Machine-learning estimates, not calculations

* fcc Au(100)/rhombohedral RbErS2(10-14): ML-r²SCAN+rVV10 (remark: this method failed a lab check: work of separation) work of separation 0.95 J/m²
* cubic SrHg(110)/ilmenite-type CaSnO3(10-14): ML-r²SCAN+rVV10 (remark: this method failed a lab check: work of separation) work of separation 1.72 J/m²
* I4/mmm Pt2Si(100) on Pm-3m YPd3(111): ML-r²SCAN+rVV10 work of separation 3.14 J/m²
* tetragonal PrOCl(001)/cubic LuNiSb(100): ML-r²SCAN+rVV10 work of separation 0.54 J/m²
* P42/nmc ZrO2(001) on Fm-3m NaBr(100): ML-r²SCAN+rVV10 work of separation 0.32 J/m²
* CsCl-type SmRh(100)/cubic AgSbF6(100): ML-r²SCAN+rVV10 (remark: this method failed a lab check: work of separation) work of separation 4.76 J/m²
* cubic V3Ge(110)/tetragonal FePt(101): ML-r²SCAN+rVV10 work of separation 4.37 J/m²
* cubic NiMnSb(110)/CsCl-type LiTl(110): ML-r²SCAN+rVV10 work of separation 1.57 J/m²
* orthorhombic Sr3P4(010)/orthorhombic PbZrO3(011): ML-r²SCAN+rVV10 work of separation 1.24 J/m²
* cubic Ir(100)/tetragonal TiSb2(101): ML-r²SCAN+rVV10 work of separation 4.2 J/m²
* rhombohedral MnTiO3(0001)/GaSe(0001) [P63/mmc]: ML-r²SCAN+rVV10 work of separation 0.38 J/m²
* hexagonal Zr5Al3C(0001)/hexagonal Mg(0001): ML-r²SCAN+rVV10 work of separation 2.21 J/m²
* hexagonal LaGa2(0001)/fcc Rh(110): ML-r²SCAN+rVV10 work of separation 4.04 J/m²
* P-62m Pd2Si(11-21) on Pm-3m LiTl(111): ML-r²SCAN+rVV10 work of separation 1.77 J/m²
* cubic Co2MnSi(111)/tetragonal Sm2O2Te(101): ML-r²SCAN+rVV10 (remark: this method failed a lab check: work of separation) work of separation 2.05 J/m²
* orthorhombic YSi(001)/marcasite-type CuSe2(001): ML-r²SCAN+rVV10 work of separation 2.28 J/m²